Estimated by a model fitted to DFT

Compound; Method; Work of separation [J/m²]
Im-3m W(100) on P6/mmm ThIr5(10-10); surrogate r2SCAN+rVV10; 5.73